Estimates, from a fitted model

compound | ML-estimated elastic modulus [gigapascals]
Ti$_{0.68}$Zr$_{0.32}$B$_2$: 553
Ba$_{0.92}$Ni$_4$As$_{8.42}$Sn$_{3.58}$ (Im-3): 122
C$_2$Co$_3$Ge: 252
C$_2$CoMo: 389
Nb$_2$O$_7$W: 208
GeHf$_2$Se: 167
Pt$_{0.9}$Ir$_{0.1}$: 186
AlHf$_4$N$_3$: 296
La$_{0.18}$Ho$_{2.82}$NbO$_7$: 195
Ti$_{0.12}$Zr$_{0.88}$B$_2$: 516
AsIn$_6$: 33.9
Al$_{1.37}$Ba$_{0.92}$Ni$_4$Sb$_{10.63}$: 109
NiIn$_{0.02}$Pd$_{2.98}$ (P4/mmm): 164
Hf$_{0.11}$Ti$_{0.89}$: 119
CoFePt: 193
Co$_4$N$_3$O$_7$Ti$_6$: 245
Zr0.62Ta0.38B2: 552
I$_2$O$_7$: 58
Ho$_2$LaO$_7$P (Cmcm): 166
Ti0.6Mo0.4C0.97: 496
BaRh: 38.9
VSb: 133
AgF$_5$NaY: 58
Ta3CoTi7Fe7: 240
FeGd$_6$Ge$_2$: 76
Fe12P7Y2: 241
Gd$_4$InMn$_2$: 67
FeZr: 171
MgB$_{1.4}$C$_{0.6}$: 267
Al$_6$Pd (R-3m): 127
Zr2GaC: 220
Ti$_2$AlCa$_{0.84}$N$_{0.16}$: 110